{"compound": "NiTiTeO6", "space_group": "R3", "method": "ML-r2SCAN+U", "estimated least direct gap [eV]": 2.9}